Estimates, from a fitted model

# ML-estimated bandgap [electron volts]; ML-estimated melting temperature [K]; ML-estimated room-temperature thermal conductivity [W/(m K)]; ML-estimated formation enthalpy [eV/atom]; ML-estimated volume per atom [Å³ per atom]
Cl7 Cs1 Dy2: 6.33 989 0.71 -2.58 29.6
Al1 Br4 Na1 O12: 5.23 583 1.41 -0.55 14.85
Li2In2GeSe5.4O0.6: 2.37 1055 1.60 -0.89 24.6
Ba1 La5 Na1 O9: 4.86 2091 1.23 -3.44 16.42
K2.99Rb0.01Sb2Br9: 2.48 785 0.399 -1.23 35.9
Ba0.9Sr0.1Si2: 1.24 1456 2.83 -0.47 27.3
La1.98Sr0.02CuO4: 1.94 1966 3.98 -2.96 13.85
Rb2 S4 Tl1 V1: 1.98 974 0.63 -1.06 29.3
Al1 Au2 F14 Mg2 Rb1: 3.59 850 1.50 -2.64 13.76
C0.25O2Si0.75: 8.12 1090 3.76 -2.70 12.92
In0.3Al0.7As0.38P0.62: 2.20 1614 10.5 -0.57 22.6
As1 Ca3 Li1 S6: 2.60 1241 1.28 -1.56 21.9
La1.8Bi0.2S3: 2.14 1819 1.02 -2.23 24.5
Ag1 Sb1 Te1: 0.44 783 0.54 -0.10 27.7
RbSr3Sc4Ag3S11: 2.14 1498 1.24 -1.80 21.9
B1 Cs1 H1 O9 P2 Sc1: 6.47 1298 2.20 -2.75 13.07
Co4 Eu1 O14 Te1 V2: 1.90 1408 2.77 -1.96 12.33
Yb0.9B0.1CeS3: 1.42 1773 1.09 -2.23 22.5
Na0.6Li1.4In2SiS6: 3.54 1111 1.58 -1.02 22.6
Ba1.712Sr0.1F2.618Br: 7.42 1295 1.58 -3.80 21.9
Ge0.39Sn0.61S: 1.31 933 0.94 -0.47 23.0
LiBi3F0.4Cl1.6O4: 3.30 1056 0.86 -1.54 17.14
Si0.5Ge1.5H6Se: 4.05 363 2.62 -0.02 14.80
Be1 P1: 1.26 1587 16.6 -0.44 12.98